Values estimated by a neural network:

Crystal	Method	Remark	Φm,eff [eV]
crystalline Ta3MoN4 gate electrode on ZrO2, interfacial oxygen 2 nm⁻²	ML-r²SCAN	a learned potential made the glass; this method failed a lab check	4.2
AgSc gate electrode on HfO2	ML-r²SCAN	a learned potential made the glass; this method failed a lab check	3.4